- C8H12CaN2O8 in P21/c, #14: ML-r²SCAN c_v at 298 K 1.11 J/g·K
- Lu9Zr3P6S4N2 in P63/mmc, #194: ML-r²SCAN maximum plasma frequency 2.81 eV
- AsPO4 in P21/m: ML-r²SCAN+rVV10 cohesive energy (E_coh) 4.92 eV atom⁻¹
- Ca3RuIn in P21/m, #11: ML-r²SCAN optical reflectivity R at 650 nm 55.3 %
- amorphous Si-Hf-Y-O (cation ratio Si:Hf:Y = 56:39:5): ML-r²SCAN with HSE06's shift (remark: a learned potential made the glass; this method failed a lab check) index of refraction at 633 nm 1.719
- Sr2PtGa7 in P-4m2, #115: ML-r²SCAN interband contribution to ε_2 at 0.75 eV 35.7
- Mg5Ga2Sb5Pt3Rh3S2 in F-43m: ML-r²SCAN interband contribution to ε_2 at 2 eV 9.7
- Zr3B4Bi2 in P-6m2, #187: ML-r²SCAN calculated density 8.24 g/cm3
- Ni(001)/FeB-type ZrSi(111) interface: ML-r²SCAN+rVV10 (remark: this method failed a lab check) work of adhesion (lesser of the work of separation and twice the metal surface energy) 4.13 J/m2
- Ba3RaMg4Te8 in I4mm, #107, temp. 300 K: ML-r²SCAN+rVV10 median lifetime of the phonons responsible for heat conduction 6.9 ps
- Mg2Rh3O8 in C2/m: ML-r²SCAN+U density of states at the Fermi level 0.297 per eV per atom
- ordered Cs0.5K0.5LiSe in P4mm, #99: ML-r²SCAN+rVV10 shifted to the HSE06 gap Abbe value 15.6